compound & symmetry & system & functional & adsorption energy of OH by RPBE [eV] \\
\hline
monoclinic MnMo$_4$N & C2/c, #15 & (100)-oriented surface & ML-RPBE & -1.1 \\